Surrogate-model predictions

compound; symmetry; case; theory; remark; transition level (+4/+3) above E_v [eV]
β-Ga2O3; C2/m; Mo on Ga's site next to Si on Ga's site; estimated HSE06 hybrid DFT; shallow levels aren't counted; 1.1